Estimated by a model fitted to DFT

With ML-hybrid DFT (HSE06), we obtain for the (F_O–Li_i) defect complex in magnesium oxide (MgO) (remark: shallow levels aren't counted) a transition level above valence band (+2/0) of 6.13 eV.
With ML-estimated hybrid DFT (HSE06), we obtain for the (Ca_Ga–Y_Ga) defect complex in gallium nitride (GaN) (remark: shallow levels aren't counted) a transition level above valence band (0/-1) of 0.55 eV.
With ML-predicted hybrid DFT (HSE06), we obtain for the (O_Si–Sn_Si) defect complex in 4H-silicon carbide (remark: shallow levels aren't counted) a transition level above valence band (0/-1) of 2.9 eV.
With surrogate hybrid DFT (HSE06), we obtain for the (Ag_La–Ni_Al) defect complex in rhombohedral LAO in R-3c, #167 (remark: shallow levels aren't counted) a transition level above valence band (0/-1) of 0.97 eV.
With ML-estimated hybrid DFT (HSE06), we obtain for the (O_As–Cu_i) defect complex in gallium arsenide (GaAs) (remark: shallow levels aren't counted) a transition level above valence band (+2/0) of 0.43 eV.
With ML-estimated hybrid DFT (HSE06), we obtain for Cu on B's site next to interstitial H in h-BN in P63/mmc (remark: shallow levels aren't counted) a transition level above valence band (0/-1) of 1.55 eV.
Calculations on the (C_Zr–Nb_Zr) defect complex in baddeleyite (zirconium dioxide) with ML-hybrid DFT (HSE06) (remark: shallow levels aren't counted) yield a transition level above valence band (-2/-3) of 4.5 eV.
Calculations on the (Cu_Si–F_i) defect complex in silicon (Si) with surrogate hybrid DFT (HSE06) (remark: shallow levels aren't counted) yield a transition level above valence band (0/-1) of 0.76 eV.
Calculations on the (Re_Mo–Li_i) defect complex in molybdenite (molybdenum disulphide) in P63/mmc, #194 with ML-estimated hybrid DFT (HSE06) (remark: shallow levels aren't counted) yield a transition level above valence band (+2/+1) of 0.57 eV.
Calculations on the (As_O–Ca_Ga) defect complex in monoclinic gallium(III) oxide with ML-hybrid DFT (HSE06) (remark: shallow levels aren't counted) yield a transition level above valence band (-1/-2) of 3.26 eV.
Calculations on N on O's site next to interstitial vanadium (V, which isn't a vacancy) in HfO2 in Pca21 with surrogate hybrid DFT (HSE06) (remark: shallow levels aren't counted) yield a transition level above valence band (+6/+4) of 1.09 eV.
Calculations on Na on La's site next to interstitial O in hexagonal La2O3 in P-3m1 with ML-predicted hybrid DFT (HSE06) (remark: shallow levels aren't counted) yield a transition level above valence band (0/-2) of 1.37 eV.
Calculations on the (V_O–Mn_i) defect complex in ordered Hf0.5Zr0.5O2 in Pc, #7 (alloy in an ordered configuration) with surrogate hybrid DFT (HSE06) (remark: shallow levels aren't counted) yield a transition level above valence band (+7/+6) of 0.83 eV.
Calculations on the (Sb_Al–Si_O) defect complex in α-aluminum oxide in R-3c, #167 with ML-predicted hybrid DFT (HSE06) (remark: shallow levels aren't counted) yield a transition level above valence band (+1/0) of 3.91 eV.
Calculations on interstitial Be next to interstitial Li in ceria (CeO2) in Fm-3m with ML-estimated hybrid DFT (HSE06) (remark: shallow levels aren't counted) yield a transition level above valence band (+3/+1) of 2.95 eV.
With ML-hybrid DFT (HSE06), we obtain for the (Mg_C–Sb_C) defect complex in diamond (carbon) (remark: shallow levels aren't counted) a transition level above valence band (0/-1) of 3.69 eV.
Calculations on the (Mg_Si–C_i) defect complex in sinoite (disilicon dinitride oxide) with surrogate hybrid DFT (HSE06) (remark: shallow levels aren't counted) yield a transition level above valence band (+2/+1) of 0.33 eV.
With ML-hybrid DFT (HSE06), we obtain for As on N's site next to interstitial Li in wurtzite AlN in P63mc (remark: shallow levels aren't counted) a transition level above valence band (+1/-1) of 5.21 eV.
With ML-hybrid DFT (HSE06), we obtain for the (Sc_Hf–Sr_Si) defect complex in zircon-type hafnium silicate (remark: shallow levels aren't counted) a transition level above valence band (+2/+1) of 0.42 eV.
With ML-hybrid DFT (HSE06), we obtain for Ag on Y's site next to Si on O's site in cubic Y2O3 in Ia-3 (remark: shallow levels aren't counted) a transition level above valence band (0/-2) of 3.7 eV.
With ML-estimated hybrid DFT (HSE06), we obtain for the (Ti_Ge–N_i) defect complex in germanium (Ge) (remark: shallow levels aren't counted) a transition level above valence band (+1/0) of 0.28 eV.
Calculations on the (Ag_Zn–Fe_Zn) defect complex in IGZO (InGaZnO4) in P2/m, #10 (alloy in an ordered configuration) with ML-hybrid DFT (HSE06) (remark: shallow levels aren't counted) yield a transition level above valence band (+2/+1) of 0.03 eV.
With surrogate hybrid DFT (HSE06), we obtain for the (C_As–Fe_B) defect complex in cubic boron arsenide in F-43m, #216 (remark: shallow levels aren't counted) a transition level above valence band (0/-2) of 1.26 eV.
With estimated hybrid DFT (HSE06), we obtain for the (C_O–Na_i) defect complex in rutile tin dioxide (remark: shallow levels aren't counted) a transition level above valence band (+3/0) of 2.19 eV.
Calculations on the (Ag_Al–Cr_i) defect complex in aluminum arsenide (AlAs) with ML-estimated hybrid DFT (HSE06) (remark: shallow levels aren't counted) yield a transition level above valence band (+1/0) of 0.31 eV.
With ML-predicted hybrid DFT (HSE06), we obtain for the (Lu_In–Mg_In) defect complex in bixbyite indium(III) oxide (remark: shallow levels aren't counted) a transition level above valence band (+1/0) of 0.45 eV.
With surrogate hybrid DFT (HSE06), we obtain for the (V_O–N_i) defect complex in α-quartz silica (remark: shallow levels aren't counted) a transition level above valence band (+2/+1) of 0.45 eV.
Calculations on the (Sn_W–Ta_W) defect complex in 2H-tungsten diselenide in P63/mmc, #194 with surrogate hybrid DFT (HSE06) (remark: shallow levels aren't counted) yield a transition level above valence band (-2/-3) of 1.13 eV.
Calculations on the (Sc_Ga–C_i) defect complex in gallium phosphide (GaP) with ML-hybrid DFT (HSE06) (remark: shallow levels aren't counted) yield a transition level above valence band (0/-1) of 1.41 eV.
With ML-predicted hybrid DFT (HSE06), we obtain for the (I_O–Se_O) defect complex in zirconium silicate (ZrSiO4) in I41/amd, #141 (remark: shallow levels aren't counted) a transition level above valence band (+1/-1) of 5.39 eV.
With estimated hybrid DFT (HSE06), we obtain for the (Fe_Ge–Nb_Ge) defect complex in alpha-quartz germania in P3121, #152 (remark: shallow levels aren't counted) a transition level above valence band (+1/0) of 2.3 eV.